Approximate values from a learned model for possibly hypothetical materials (not simulated directly)

compound; symmetry; theory; result
Pb3Bi4O9; C2; ML-DFT-r2SCAN; v_m 1.59 km/s
TaGa3Ni15W36; Immm; ML-DFT-r2SCAN; density of states at the Fermi level 0.465 per eV per atom